ML estimates for possibly hypothetical materials (not simulated directly)

With ML-r2SCAN with HSE06's shift, we obtain for amorphous Hf85Se15 (remark: a learned potential made the glass; this method failed a lab check) a predicted band gap energy by the Tauc method of 2.69 eV.

With ML-r2SCAN meta-GGA, we obtain for amorphous Zr41Al32Ta19La8 oxide (remark: a learned potential made the glass) a zero-frequency dielectric constant of 18.3.

Calculations on Ge migration by the interstitial mechanism in Sm3CoNiGe3 (space group R3) (path: the easiest) with ML-r2SCAN on a learned potential's paths yield a migration barrier of 0.61 eV.

With ML-r2SCAN+rVV10, we obtain for Cu2Sn2O5 (space group P1) a plasma energy ħω_p of 0.42 eV.